Surrogate-model predictions

Task: estimate the ML-predicted HSE result for the K-N pair (K_Al–N_i) in wurtzite AlN.
Answer: binding energy (positive if they attract) (K_Al(+1) + N_i(+2) → K_Al–N_i(+3)) 2.05 eV

Q: What does surrogate HSE give for Ge_i diffusion in ZrO2 [P4_2/nmc] (tetragonal, neutral)?
A: The migration barrier is 1.25 eV.

Q: What does ML-predicted r²SCAN give for vacancy-mediated As diffusion on the N sublattice in Si2N2O [Cmc2_1] (orthorhombic, -1 charge state)?
A: The migration barrier is 4.48 eV.

Task: estimate the ML-estimated HSE result for the Li-O pair (Li_Ce–O_i) in ceria (CeO2).
Answer: binding energy (positive if they attract) (Li_Ce(0) + O_i(+2) → Li_Ce–O_i(+2)) 1.43 eV

Q: What does ML-HSE give for vacancy-mediated C diffusion on the Se sublattice in ZnSe [F-43m] (zinc-blende, -2 charge state)?
A: The migration barrier is 2.36 eV.

Q: What does ML-predicted HSE give for the Al-Na pair (AlSn–NaSn) in tetragonal rutile SnO2 (remark: shallow levels aren't counted)?
A: The transition level below conduction band (-3/-4) is 0.28 eV.

Q: What does estimated HSE give for the C-Si pair (CHf–SiHf) in monoclinic HfO2 (remark: shallow levels aren't counted)?
A: The transition level above valence band (+3/+2) is 0.39 eV.

Q: What does ML-predicted HSE give for the P-Na pair (P_Si–Na_i) in alpha-quartz SiO2?
A: The binding energy (positive if they attract) (P_Si(-1) + Na_i(-1) → P_Si–Na_i(-2)) is 0.53 eV.

Task: estimate the estimated HSE result for the S-N pair (S_O–N_i) in β-Ga2O3 (remark: shallow levels aren't counted).
Answer: transition level above valence band (+3/+1) 1.7 eV

Q: What does ML-predicted HSE give for the Bi-Li pair (Bi_Si–Li_i) in diamond cubic Si [Fd-3m]?
A: The binding energy (positive if they attract) (between neutral defects) is 0.18 eV.

Q: What does ML-estimated r²SCAN give for Zr migration by the interstitial mechanism in InP [F-43m] (zinc-blende, charge +1)?
A: The migration barrier is 1.63 eV.

Task: estimate the surrogate HSE result for the Si-Ta pair (SiAl–TaAl) in theta-Al2O3 (remark: shallow levels aren't counted).
Answer: transition level above valence band (0/-1) 5.82 eV

Q: What does ML-HSE give for Zr_i diffusion in Al5Y3O12 [Ia-3d] (garnet, +4 charge state)?
A: The migration barrier is 1.68 eV.

Q: What does estimated HSE give for the Sn-C pair (Sn_C–C_i) in 4H-SiC?
A: The binding energy (positive if they attract) (Sn_C(0) + C_i(+2) → Sn_C–C_i(+2)) is 1.42 eV.

Task: estimate the ML-HSE result for the Hf-Fe pair (Hf_Mg–Fe_i) in rock salt MgO (remark: shallow levels aren't counted).
Answer: transition level above valence band (+3/+2) 3.64 eV

Q: What does surrogate HSE give for the Si-H pair (Si_Ge–H_i) in zinc blende SiGe (ordered mixed crystal)?
A: The binding energy (positive if they attract) (Si_Ge(0) + H_i(-1) → Si_Ge–H_i(-1)) is 0.52 eV.

Q: What does surrogate HSE give for the Cl-Hf pair (ClAs–HfGa) in zinc blende GaAs [F-43m] (remark: shallow levels aren't counted)?
A: The transition level above valence band (+1/0) is 1.25 eV.

Q: What does estimated HSE give for the Zn-vacancy pair (ZnIn–VIn) in bixbyite In2O3 [Ia-3] (remark: shallow levels aren't counted)?
A: The transition level above valence band (0/-1) is 1.6 eV.

Q: What does surrogate HSE give for the P-Sr pair (PN–SrGa) in wurtzite GaN?
A: The binding energy (positive if they attract) (between neutral defects) is 0.08 eV.

Q: What does ML-estimated HSE give for the Br-Si pair (BrO–SiO) in ZnGaInO4 [P2/m] (ordered mixed crystal)?
A: The binding energy (positive if they attract) (between neutral defects) is 1.29 eV.

Q: What does ML-HSE give for the Mo-Na pair (MoGa–NaIn) in CuAu-I ordered GaInAs2 (ordered mixed crystal)?
A: The binding energy (positive if they attract) (between neutral defects) is 0.96 eV.

Task: estimate the estimated HSE result for the Ba-N pair (BaZr–NO) in ZrHfO4 [Pc] (ordered mixed crystal).
Answer: binding energy (positive if they attract) (Ba_Zr(0) + N_O(+3) → Ba_Zr–N_O(+3)) 2.5 eV

Task: estimate the estimated HSE result for Cu on Si's site next to Ti on Hf's site in HfSiO4 [I41/amd] (remark: shallow levels aren't counted).
Answer: transition level above valence band (0/-1) 1.47 eV

Q: What does ML-estimated HSE give for the Cr-S pair (CrGe–SGe) in diamond-cubic Ge (remark: shallow levels aren't counted)?
A: The transition level above valence band (+2/+1) is 0.22 eV.